formula & method & vertical distance across the interface [Å] \\
\hline
Rh(111) bonded to O-terminated PtCoO2(0001) (delafossite structure) & ML-r2SCAN+rVV10 & 2.03 \\
Y(0001) bonded to CoSi(001) (FeSi structure) & ML-r2SCAN+rVV10 & 2.02 \\
Li(110) on RuO2(110) (rutile structure) & ML-r2SCAN+rVV10 & 0.88 \\
Sb(0001) on Sr-ended SrHfO3(101) (orthorhombic perovskite structure) & ML-r2SCAN+rVV10 & 3.11 \\
Pb(111) on ZnWO4(010) (wolframite structure) & ML-r2SCAN+rVV10 & 2.83 \\
Cu3Au(111) on Sr2TiO4(001) (K2NiF4 structure) & ML-r2SCAN+rVV10 & 2.54 \\
La(111) bonded to PtSi(210) (MnP structure) & ML-r2SCAN+rVV10 & 1.81 \\
Tl(0001) bonded to Ga2O3(01−12) (corundum structure) & ML-r2SCAN+rVV10 & 2.35 \\
K(110) on CaWO4(001) (scheelite structure) & ML-r2SCAN+rVV10 & 2.23 \\
Sn(100) bonded to TiAl-terminated Ti3AlN(111) (antiperovskite structure) & ML-r2SCAN+rVV10 & 2.31 \\
CuPd(110) on CaSnO3(001) (orthorhombic perovskite structure) & ML-r2SCAN+rVV10 & 1.67 \\
Mo(110) bonded to ZrO2(−111) (baddeleyite structure) & ML-r2SCAN+rVV10 & 1.47 \\